Surrogate-model predictions

## wurtzite AlN, first-neighbour pair formed by interstitial Li and the Ca-on-Al substitution
ML-predicted HSE06 results
remark: shallow levels aren't counted
transition level for +1/0 relative to the VBM: 0.63 eV

## rutile SnO2, Si-on-Sn substitution adjacent to the Ni_i defect
estimated HSE06 results
remark: shallow levels aren't counted
transition level above valence band (+3/+2): 0.08 eV

## bixbyite Y2O3, first-neighbour pair formed by one Fe atom in an interstitial position and the O monovacancy
ML-predicted HSE06 results
remark: shallow levels aren't counted
+2/+1 level relative to the VBM: 3.43 eV

## 4H-SiC (space group P63mc), B on Si's site next to interstitial N
surrogate HSE06 results
remark: shallow levels aren't counted
ε(0/-1) − E_V: 2.06 eV

## hafnon (HfSiO4), Cd replacing a Si atom next to Y in place of one Hf atom
surrogate HSE06 results
remark: shallow levels aren't counted
energy of the -1/-2 transition above the valence band top: 1.68 eV

## rock-salt MgO, As on Mg's site next to Ba on Mg's site
ML-predicted HSE06 results
remark: shallow levels aren't counted
ε(+2/+1) above the valence band maximum: 2.48 eV

## HfO2 (space group Pca21), Cu on the Hf sublattice directly beside the As_Hf substitutional defect
estimated HSE06 results
remark: shallow levels aren't counted
E(0/-1) − E_VBM: 1.7 eV

## monoclinic ZrO2, Nb_Zr-Sn_Zr complex
estimated HSE06 results
remark: shallow levels aren't counted
ε(-2/-3) − E_V: 4.79 eV

## α-quartz SiO2, complex of a Li atom occupying a Si site and S substituting for O
estimated HSE06 results
remark: shallow levels aren't counted
ε(+3/+2) referenced to the valence band edge: 0.79 eV

## zinc-blende ZnSe (space group F-43m), Ga_Se-Cl_i pair
estimated HSE06 results
remark: shallow levels aren't counted
transition level above valence band (+1/0): 0.66 eV

## tetragonal SrTiO3, nearest-neighbour configuration of Ca at a site normally held by Sr and Ni at a site normally held by Sr
ML-estimated HSE06 results
remark: shallow levels aren't counted
position of the +2/+1 level above the VBM: 0.38 eV

## β-Si3N4, nearest-neighbour configuration of an interstitial K atom and the C_Si substitutional defect
ML-estimated HSE06 results
remark: shallow levels aren't counted
(+2/+1) level measured from the valence band maximum: 0 eV

## bixbyite Sc2O3, single H interstitial in the first coordination shell of one K atom in an interstitial position
ML-HSE06 results
remark: shallow levels aren't counted
ε(+2/0) referenced to the valence band edge: 3.47 eV

## monoclinic Ga2O3, interstitial C next to interstitial O
estimated HSE06 results
remark: shallow levels aren't counted
transition level above valence band (-1/-2): 4.16 eV

## CaF2 (space group Fm-3m), Si_Ca-O_i pair
surrogate HSE06 results
remark: shallow levels aren't counted
transition level above valence band (0/-2): 7.55 eV

## Si, complex of Te on a lattice site and vanadium on a lattice site
ML-estimated hybrid DFT (HSE06) results
remark: shallow levels aren't counted
(1+/0) CTL above the VBM: 1.08 eV

## wurtzite GaN (space group P63mc), B on Ga's site next to Cl on N's site
ML-HSE06 results
remark: shallow levels aren't counted
+2/0 level relative to the VBM: 2.94 eV

## bulk hexagonal BN, Si on B's site next to interstitial Na
ML-estimated HSE06 results
remark: shallow levels aren't counted
+1/0 level relative to the VBM: 2.59 eV

## Hf0.5Zr0.5O2 in hafnia's polar orthorhombic form, with Hf and Zr in alternate (001) planes, nearest-neighbour configuration of one F atom in place of a host O atom and a single Be atom replacing Zr
ML-HSE06 results
remark: shallow levels aren't counted
+1/-1 thermodynamic level (from VBM): 1.13 eV

## hexagonal La2O3 (space group P-3m1), first-neighbour pair formed by the Ga_La substitutional defect and the K interstitial
ML-predicted HSE06 results
remark: shallow levels aren't counted
transition level above valence band (+2/+1): 0.42 eV

## zinc-blende SiGe (space group F-43m), B_Si substitution next to S on the Si site, an ordered alloy
ML-HSE06 results
remark: shallow levels aren't counted
ε(0/-1) above the valence band maximum: 0.98 eV

## alpha-Al2O3, Lu on Al's site next to interstitial Li
ML-HSE06 results
remark: shallow levels aren't counted
+1/-1 charge-state transition energy above the VBM: 7.21 eV

## 2H-MoS2 (space group P63/mmc), Fe in place of one Mo atom paired with In at a Mo site
ML-HSE06 results
remark: shallow levels aren't counted
-1/-2 ionization level above the VBM: 0.51 eV

## zinc-blende GaP, complex of lanthanum replacing a gallium atom and rhenium on the gallium site
ML-estimated HSE06 results
remark: shallow levels aren't counted
transition level above valence band (+2/+1): 0.44 eV

## InGaZnO4 (space group P2/m), nearest-neighbor pair of a V_In vacancy and substitutional strontium on the zinc sublattice, an ordered alloy
surrogate HSE06 results
remark: shallow levels aren't counted
0/-2 ionization level above the VBM: 1.49 eV

## germanium, Bi replacing a Ge atom next to a Pd atom occupying a Ge site
estimated HSE06 results
remark: shallow levels aren't counted
transition level for +1/0 relative to the VBM: 0.15 eV

## C (space group Fd-3m), 1NN complex of Mg occupying one C site with Sc on the C sublattice
estimated HSE06 results
remark: shallow levels aren't counted
(+1/0) level measured from the valence band maximum: 1.07 eV

## wurtzite BeO (space group P63mc), Sb-on-Be substitution with one Cu atom in an interstitial position as its nearest neighbour
ML-HSE06 results
remark: shallow levels aren't counted
-2/-4 thermodynamic level (from VBM): 9.25 eV

## zinc-blende GaAs, single Al atom replacing Ga next to Fe on the Ga sublattice
estimated HSE06 results
remark: shallow levels aren't counted
0/-1 level relative to the VBM: 0.5 eV

## rhombohedral LaAlO3, Al_La substitution paired with an antimony atom occupying a lanthanum site
estimated HSE06 results
remark: shallow levels aren't counted
thermodynamic charge transition level (-2/-3) from the valence band: 4.97 eV

## quartz-type GeO2, nearest-neighbor pair of substitutional W on the Ge sublattice and Si replacing an O atom
ML-HSE06 results
remark: shallow levels aren't counted
ε(+4/+2) referenced to the valence band edge: 1.13 eV

## anatase TiO2, Mn on Ti's site next to interstitial F
surrogate HSE06 results
remark: shallow levels aren't counted
ε(-1/-2) above the valence band maximum: 2.39 eV